Machine-learning estimates, not calculations

Calculations on Fd-3m Fe3O4(110) on Pm-3n Mo3Si(110) with estimated r²SCAN+rVV10 yield a work of separation of 2.88 J/m².
Calculations on niobium(110) deposited on vanadium disilicide (0001) with estimated r²SCAN+rVV10 (remark: this method has passed no lab check, and failed one on pairs that react) yield a work of separation of 4.63 J/m².
With estimated r²SCAN+rVV10, we obtain for a magnesium stannide (110) [Fm-3m]/HfGeTe<sub>4</sub>(010) [Cmc2<sub>1</sub>] junction a work of separation of 0.48 J/m².
With estimated r²SCAN+rVV10, we obtain for strontium(001) deposited on diniobium carbide (0001) (remark: this method has passed no lab check, and failed one on pairs that react) a work of separation of 1.83 J/m².
Calculations on a BiTi<sub>8</sub>O<sub>7</sub>(010) [Cmmm]/tin(110) [I4<sub>1</sub>/amd] junction with estimated r²SCAN+rVV10 yield a work of separation of 1.25 J/m².
Calculations on a gold(100) [Fm-3m]/silver iodide (100) [F-43m] junction with estimated r²SCAN+rVV10 (remark: this method failed a lab check: work of separation) yield a work of separation of 0.86 J/m².
Calculations on an YCu<sub>5</sub>(10-10) [P6/mmm]/molybdenum dioxide (10-1) [P2<sub>1</sub>/c] junction with estimated r²SCAN+rVV10 yield a work of separation of 2.73 J/m².
Calculations on a TbZn(110) [Pm-3m]/scandium diboride (10-11) [P6/mmm] junction with estimated r²SCAN+rVV10 yield a work of separation of 2.47 J/m².
With estimated r²SCAN+rVV10, we obtain for an yttrium dihydride (110) [Fm-3m]/titanium trialuminide (112) [I4/mmm] junction a work of separation of 1.8 J/m².
Calculations on a tantalum arsenide (101) [I4<sub>1</sub>md]/Hf<sub>3</sub>Si<sub>2</sub>(111) [P4/mbm] junction with estimated r²SCAN+rVV10 yield a work of separation of 3.77 J/m².
With estimated r²SCAN+rVV10, we obtain for an iron platinum (001) [P4/mmm]/titanium dioxide (101) [P4<sub>2</sub>/mnm] junction (remark: this method failed a lab check: work of separation) a work of separation of 2.22 J/m².
With estimated r²SCAN+rVV10, we obtain for a copper(111) [Fm-3m]/calcium uranate (01-12) [R-3m] junction (remark: this method failed a lab check: work of separation) a work of separation of 1.15 J/m².